formula; space group; system; method; result
barium peroxide; No. 64; T = 300 K; ML-r2SCAN+U; isotopically pure lattice thermal conductivity 2.40 W/(m K)
orthorhombic Ba(H2PO4)2; -; -; ML-r²SCAN; mean lattice thermal conductivity with one isotope of each element at 300 K by the Boltzmann equation in r2SCAN 1.44 W/(m K)
CrH2P3O10·2H2O; No. 13; T = 300 K; ML-r2SCAN+U; isotopically pure lattice thermal conductivity 2.20 W/(m K)
InGa2SiO6; No. 125; T = 300 K; ML-r²SCAN; isotopically pure lattice thermal conductivity 4.8 W/(m K)
Th2MgHg6Te9; P1; at 300 K; ML-r2SCAN+rVV10; isotopically pure lattice thermal conductivity 0.34 W/(m K)
Cs3InAs6Se12; No. 147; -; ML-r2SCAN+rVV10; mean lattice thermal conductivity with one isotope of each element at 300 K by the Boltzmann equation in r2SCAN 0.47 W/(m K)
GdPS; No. 62; temperature: 300; ML-r2SCAN+rVV10; mean lattice thermal conductivity with one isotope of each element at 300 K by the Boltzmann equation in r2SCAN 7.1 W/(m K)
Li6MgBe2Ge3O12; No. 160; -; ML-r²SCAN; mean lattice thermal conductivity with one isotope of each element at 300 K by the Boltzmann equation in r2SCAN 15.9 W/(m K)